Machine-learning estimates, not calculations

Task: estimate the ML-estimated r2SCAN+rVV10 result for B-ended aluminium diboride-structured NbB2(0001) with a K(110) overlayer (remark: this method has passed no lab check, and failed one on pairs that react).
Answer: reversible work per unit area to separate the interface into two free surfaces 1.54 J m⁻²

Q: What does ML-estimated r2SCAN+rVV10 give for a rhombohedral RbHoSe2(11-20)/tetragonal La2O2Te(101) stack?
A: The work per unit area to separate the interface into two free surfaces is 0.81 J m⁻².

Task: estimate the ML-estimated r2SCAN+rVV10 result for thortveitite-structured Y2Si2O7(110) with a TiN(001) overlayer (remark: this method failed a lab check: a work of adhesion's change between two substrates).
Answer: reversible work per unit area to separate the interface into two free surfaces 0.95 J m⁻²

Task: estimate the ML-estimated r2SCAN+rVV10 result for a body-centered tetragonal In(101)/hexagonal C(0001) stack.
Answer: work per unit area to separate the interface into two free surfaces 0.3 J m⁻²

Task: estimate the ML-estimated r2SCAN+rVV10 result for a tetragonal SrMoO4(001)/monoclinic ZrS3(001) stack.
Answer: work per unit area to separate the interface into two free surfaces 0.26 J m⁻²

Q: What does ML-estimated r2SCAN+rVV10 give for a hexagonal Zn(0001)/α-Pt2Si(100) stack?
A: The work per unit area to separate the interface into two free surfaces is 2.44 J m⁻².

Task: estimate the ML-estimated r2SCAN+rVV10 result for a rhombohedral NdAlO3(01-12)/pyrochlore La2Sn2O7(100) stack.
Answer: work per unit area to separate the interface into two free surfaces 3.17 J m⁻²

Task: estimate the ML-estimated r2SCAN+rVV10 result for a cubic Pd3Sn(110)/B2 VTc(110) stack.
Answer: work per unit area to separate the interface into two free surfaces 3.72 J m⁻²